triclinic La7LuBr2Cl6O8 in P-1, (100) slab, from the bulk band edges
functional: ML-r2SCAN
ionization energy: 6.77 eV

NaK2PdF5 in P4/mbm, (111) surface, from the bulk band edges
functional: ML-r2SCAN
ionization energy: 6.04 eV

GdScO3 in Pnma, (001) surface, from the bulk band edges
functional: ML-HSE06
ionization energy: 6.63 eV

tetragonal Ag2ZnSiTe4 in I-4, (100) slab, from the bulk band edges
functional: ML-HSE06
ionization energy: 5.57 eV

hexagonal Rb2KBi in P63/mmc, (0001) slab, from the bulk band edges
functional: ML-HSE06
ionization energy: 2.19 eV

orthorhombic Zn2TeO4 in Pmm2, (012) slab, from the bulk band edges
functional: ML-r²SCAN+U
ionization energy: 6.43 eV

Cs3K3Ba4Ta2O12 in C2/m, (201) surface, from the bulk band edges
functional: ML-r2SCAN
ionization energy: 2.44 eV

monoclinic Li3GaS3 in P21/c, (10-2) slab, from the bulk band edges
functional: ML-HSE06
ionization energy: 6.14 eV

orthorhombic Sn2SiO6 in Pnnm, (011) slab, from the bulk band edges
functional: ML-r2SCAN
ionization energy: 8.30 eV

Ba2SiO4 in Fddd, (111) surface, from the bulk band edges
functional: ML-r2SCAN
ionization energy: 3.66 eV

cubic Y2Se3 in Ia-3, (111) slab, from the bulk band edges
functional: ML-HSE06
ionization energy: 6.18 eV

SrNiO3 in C2/m, (10-1) surface, from the bulk band edges
functional: ML-r²SCAN+U
ionization energy: 5.86 eV